| Crystal | Symmetry | Theory | Mean longitudinal optical phonon energy [meV] |
|---|---|---|---|
| monoclinic Ba2BiNbO6 | C2/m | ML-r2SCAN | 62 |
| MoS2Br2 | Cc | ML-r2SCAN+rVV10 and r2SCAN | 27 |
| tetragonal Ba2Zn2P2O | I4/m | ML-r2SCAN | 36 |
| monoclinic Ba2Y(BO3)2Cl | P21/m | ML-r2SCAN | 43 |
| orthorhombic Ba4Mg2Zn3P6 | Cmc21 | ML-r2SCAN | 30 |
| RbCsS | Pnma | ML-r2SCAN+rVV10 and r2SCAN | 23 |
| BiMgO(VO4) | P21/c | ML-r2SCAN | 55 |
| triclinic LiNbSeO5 | P-1 | ML-r2SCAN | 76 |
| orthorhombic Ag2GeO3 | Pnma | ML-r2SCAN | 37 |
| K5TaO5 | C2/c | ML-r2SCAN | 44 |
| monoclinic MoO2Cl2 | Cc | ML-r2SCAN+rVV10 and r2SCAN | 65 |
| monoclinic TaON | P21/c | ML-r2SCAN | 86 |
| Cs4CdSb2Br12 | R-3m | ML-r2SCAN+rVV10 and r2SCAN | 16 |
| orthorhombic NaOCN | Pnma | ML-r2SCAN | 43 |
| rhombohedral NaLuGeO4 | R-3 | ML-r2SCAN | 57 |
| monoclinic PbCuP2O7 | P21/c | ML-r2SCAN | 44 |